- LiDySe2 (R-3m, No. 166): ML-r2SCAN+rVV10 electron effective mass along c 0.55 m0
- K2RbScCl6 (R3): ML-r2SCAN+rVV10 electron effective mass along c 24.6 m0
- sodium hexafluorohafnate (P-62m, No. 189): ML-r2SCAN electron effective mass along c 2.13 m0
- CaMg2Cd7F20 (I4/mmm, No. 139): ML-r2SCAN electron effective mass along c 0.50 m0
- MgSrGa4Se8 (P-4): ML-r2SCAN electron effective mass along c 0.31 m0
- LiTlCrO4 (P6_3, No. 173): ML-r2SCAN electron effective mass along c 5.2 m0
- Sr3MgSi3B2Au6S16 (Cm, No. 8): ML-r2SCAN electron effective mass along c 0.45 m0
- ordered K0.5Rb0.5Si3As1.5P1.5 (Pmc2_1, No. 26): ML-r2SCAN+rVV10 electron effective mass along c 0.70 m0